Surrogate-model predictions

| formula | theory | remark | W$_{sep}$ [J m-2] |
|---|---|---|---|
| Sr$_{2}$Ge (100) deposited on AlGaN$_{2}$ (010) [wurtzite (10-10)] | ML-predicted r2SCAN+rVV10 | - | 1.6 |
| ScS (100) deposited on CoPt (001) | ML-predicted r2SCAN+rVV10 | - | 2.6 |
| Mg (0001) deposited on Pd$_{13}$Te$_{3}$ (111) | ML-predicted r2SCAN+rVV10 | - | 3.3 |
| Cd (0001) on top of MoO$_{2}$ (010) | ML-predicted r2SCAN+rVV10 | this method has passed no lab check, and failed one on pairs that react | 0.6 |
| Tm$_{2}$O$_{2}$S (01$\bar{1}$1) deposited on LiCl (100) | ML-predicted r2SCAN+rVV10 | - | 0.6 |
| TiSe$_{2}$ (0001) deposited on GdVO$_{4}$ (100) | ML-predicted r2SCAN+rVV10 | this method failed a lab check: work of separation | 0.3 |
| Zn (0001) deposited on TiSb$_{2}$ (101) | ML-predicted r2SCAN+rVV10 | - | 1.1 |
| SrHg (100) deposited on NaN$_{3}$ (01$\bar{1}$2) | ML-predicted r2SCAN+rVV10 | this method failed a lab check: work of separation | 0.6 |
| Pt$_{3}$Ge$_{2}$ (001) deposited on fcc Co (100) | ML-predicted r2SCAN+rVV10 | - | 2.8 |
| R-3 YI3(0001) on Cmce FeSi2(110) | ML-predicted r2SCAN+rVV10 | - | 0.4 |
| Pm-3n W(100) on Ia-3 AgSbF6(100) | ML-predicted r2SCAN+rVV10 | this method failed a lab check: work of separation | 2.4 |
| CrB (111) deposited on PdCoO$_{2}$ (01$\bar{1}$2) | ML-predicted r2SCAN+rVV10 | - | 2.8 |